Estimates for ideal, clean interfaces

ML-estimated r2SCAN+rVV10 run on Mo(110) on N-ended Ti3AlN(111) (antiperovskite structure) (remark: this method has passed no lab check, and failed one on pairs that react) finished: work of interfacial separation per unit area = 4.55 J/m^2
ML-estimated r2SCAN+rVV10 run on rhombohedral GeTe(11-20)/CuBS2(101) finished: interface separation energy = 0.98 J/m^2
ML-estimated r2SCAN+rVV10 run on P4/mmm FeNi(101) on I41/amd Mo2N(001) finished: interface separation energy = 3.72 J/m^2
ML-estimated r2SCAN+rVV10 run on TaAs(103)/LiH(100) (remark: this method failed a lab check: work of separation) finished: interface separation energy = 0.68 J/m^2
ML-estimated r2SCAN+rVV10 run on P4/mbm Mo3B2(100) on C2/m CoGe(100) finished: interface separation energy = 4.19 J/m^2
ML-estimated r2SCAN+rVV10 run on Fm-3m Fe3Al(110) on Fm-3m ZrO2(110) (remark: this method failed a lab check: work of separation) finished: interface separation energy = 1.82 J/m^2
ML-estimated r2SCAN+rVV10 run on NbRu(101)/BaWO4(101) (remark: this method failed a lab check: work of separation) finished: interface separation energy = 1.04 J/m^2
ML-estimated r2SCAN+rVV10 run on Ru2B3(10-10)/ZnSnSb2(110) (remark: this method failed a lab check: work of separation) finished: interface separation energy = 1.87 J/m^2
ML-estimated r2SCAN+rVV10 run on rock salt-structured ZrC(110)–Rh(111) interface (remark: this method has passed no lab check, and failed one on pairs that react) finished: work of interfacial separation per unit area = 4.96 J/m^2
ML-estimated r2SCAN+rVV10 run on K2PdCl4(201)/PbSb2O6(10-11) finished: interface separation energy = 0.41 J/m^2
ML-estimated r2SCAN+rVV10 run on Pt(111)/Sc2Se3(001) (remark: this method failed a lab check: work of separation) finished: interface separation energy = 1.65 J/m^2
ML-estimated r2SCAN+rVV10 run on Ti3AlC(111)/Mg2GeO4(111) (remark: this method failed a lab check: work of separation) finished: interface separation energy = 3.75 J/m^2
ML-estimated r2SCAN+rVV10 run on B-terminated rhombohedral MoB2-structured MoB2(0001)–CuPd(110) interface (remark: this method has passed no lab check, and failed one on pairs that react) finished: work of interfacial separation per unit area = 3.58 J/m^2
ML-estimated r2SCAN+rVV10 run on Y5Si3(0001)/GaGeTe(0001) (remark: this method failed a lab check: work of separation) finished: interface separation energy = 1.24 J/m^2
ML-estimated r2SCAN+rVV10 run on BiOCl(001)/PbTi3O7(001) finished: interface separation energy = 0.29 J/m^2
ML-estimated r2SCAN+rVV10 run on PrHg(110)/PtSe2(0001) finished: interface separation energy = 1.52 J/m^2